Values estimated by a neural network for known or invented materials (not calculations).

When the (100) surface of GaTaO4 (I41md) is calculated with ML-r2SCAN, the ionisation energy is 7.93 eV.
When the (100) surface of monoclinic CuSnTiO5 (C2/c, #15) is calculated with ML-r2SCAN, the ionisation energy is 6.51 eV.
We ran ML-r²SCAN+rVV10 on the (-111) surface of PAs3O7 (P-1) and found that its ionisation energy is 6.78 eV.
We ran ML-r2SCAN on the (11-1) surface of monoclinic MgAgF4 (C2/m, #12) and found that its ionisation energy is 8.04 eV.
We ran ML-r2SCAN on the (311) surface of orthorhombic Pd2Lu2O5 (Pmma, #51) and found that its ionisation energy is 4.86 eV.
We ran ML-r²SCAN+U+rVV10 on the (001) surface of tetragonal Mg2NiF6 (P42/mnm, #136) and found that its ionisation energy is 7.87 eV.
We ran ML-r²SCAN+rVV10 on the (10-11) surface of MgCdS2 (R3m) and found that its ionisation energy is 6.24 eV.
When the (001) surface of PbP2Te4 (Pnma) is calculated with ML-r²SCAN+rVV10, the ionisation energy is 4.85 eV.